ML estimates for possibly hypothetical materials (not first-principles results)

Zn₂YGe₂ (P4/nmm, #129) | ML-DFT (r2SCAN) | elastic constant (C66): 32.2 GPa
TcTl₃Ti₂O₈ (P2₁, #4) | ML-DFT (r2SCAN) | electron density of states mass: 4.2 m_e